Within ML-HSEsol, Ag$_{2}$GeTeSe$_{2}$ [Cmc2$_{1}$] is found to have a formation energy of -0.19 eV/atom.
Sc$_{2}$CrGe$_{2}$IrPd [Cmcm] was studied in ML-r2SCAN, where its plasma frequency equals 2.30 eV.
the AuSn/H-terminated diamond(100) interface was studied in ML-r2SCAN, where its interface energy equals 0.75 J/m².
Within ML-r2SCAN, AgLi$_{2}$PS$_{4}$ [I$\bar{4}$2m] (remark: without LO-TO splitting) is found to have a highest zone-center phonon of 518 cm-1.
Ag(111) on LiF(001) (rock salt structure) was studied in ML-r2SCAN+rVV10 (remark: this method failed a lab check), where its work of separation equals 0.36 J/m².
PrAgGe [P$\bar{6}$2m] was studied in ML-HSE06 (remark: 4f levels left out), where its estimated band gap equals 0.00 eV.
Within ML-r2SCAN, Zr$_{4}$C$_{2}$SbAs [P2$_{1}$/m] is found to have a bulk modulus of 143 GPa.
BeAl3Zn2Sb3Te3 [Pmm2] was studied in ML-r2SCAN, where its electron effective mass equals 0.37 m_e.